## ThZrS4 bilayer
ML-r²SCAN+rVV10 results
remark: this method failed a lab check
energy per unit area required to separate the layers: 0.291 J/m^2

## Se-As-Ge glass (27 at.% As and 15 at.% Ge, balance Se)
ML-r²SCAN results
remark: a learned potential made the glass
static dielectric constant: 9.7

## InZnF4 (C2/c), (100) surface
ML-r²SCAN results
IP: 5.74 eV

## Cu3As2P2Pb3O16 (P21, monoclinic)
ML-r²SCAN results
remark: without LO-TO splitting
highest optical phonon frequency at Γ: 1086 cm^-1

## W impurity in Al at T = 850 K
ML-r²SCAN results
free energy of grain boundary segregation: -0.35 eV

## Zr2V5Al3 (P-62m)
ML-r²SCAN results
estimated band gap: 0.00 eV

## PbTiO3/PbHfO3 heterojunction (substrate: NdGaO3(001))
an ML model of a dielectric-dependent hybrid+SOC results
remark: this method failed a lab check
VBM of PbTiO3 relative to PbHfO3: 0.25 eV

## Mn14H12ClN3OS (P-1, triclinic)
ML-HSE06 results
estimated band gap: 2.10 eV

## W3Tl on amorphous HfO2
ML-r²SCAN results
remark: a learned potential made the glass
W_sep (unrelaxed): 0.83 J/m^2

## Au2Sc3 (P4/mbm, tetragonal)
ML-r²SCAN results
G-modulus: 23.2 GPa

## WHfBaN4 (P21/m, monoclinic)
ML-HSE06 results
estimated band gap: 3.10 eV

## Ba-Sr-O glass (cation ratio Ba:Sr = 65:35)
ML-r²SCAN+rVV10 results
remark: a learned potential made the glass
Young's modulus of elasticity: 39.0 GPa

## InGa3N4(010) [wurtzite (11-20)]/orthorhombic BiVO4(010)
ML-r²SCAN+rVV10 with HSE06 band edges results
VBM of InGa3N4 relative to BiVO4: 1.22 eV

## Au9C (P-3m1, trigonal)
ML-r²SCAN results
enthalpy of formation: 0.19 eV atom⁻¹

## LaScO3 (Pnma), O migration by the vacancy mechanism, charge: -2, path: the easiest
ML-r²SCAN on a learned potential's paths results
activation barrier for hopping: 0.52 eV

## La2Ge6BAu3O18 (F-43m, cubic)
ML-r²SCAN results
direction-averaged coefficient of linear thermal expansion (CLTE) at 300 K: 6.5 ×10⁻⁶ K⁻¹